compound, method, remark, conduction band discontinuity ΔEc (positive if higher in the second layer) [eV]
KNbO3/YxBi1−xScO3 (x = 0.5) heterojunction on a (001) K0.5Ag0.5TaO3 substrate, an ML model of a dielectric-dependent hybrid with spin–orbit coupling, this method failed a lab check, 2.11
NaTaxSb1−xO3 (x = 0.25)/SrHfxTi1−xO3 (x = 0.25) heterojunction on a (001) SrHf0.25Ti0.75O3 substrate, an ML model of a dielectric-dependent hybrid with spin–orbit coupling, this method failed a lab check, 0.50
β-AlGaO3/β-(AlxGa1−x)2O3 (x = 0.75) heterojunction on a (010) β-AlIn0.25Ga0.75O3 substrate, an ML model of a dielectric-dependent hybrid with spin–orbit coupling, this method failed a lab check, 0.39
PbSnO3/YScO3 heterojunction on a (001) Ca0.5Pb0.5SnO3 substrate, an ML model of a dielectric-dependent hybrid with spin–orbit coupling, this method failed a lab check, 2.99